# Properties predicted by machine learning for materials that may not exist

With ML-r2SCAN+rVV10 with HSE06 band edges, we obtain for Sb incorporated on the Sn sublattice (Sb_Sn) in SnSiO₃ (P2₁/c) (in the growth that favours it most) (remark: further charges may be stable) an E_f(q = 0, EF = E_VBM) of 1.8 eV.
Calculations on F on O's site in Na2Li2UTeO8 (I4/mmm) (in the growth that favours it most) with ML-r2SCAN with HSE06 band edges (remark: further charges may be stable) yield an E_f(q = 0, EF = E_VBM) of 1.1 eV.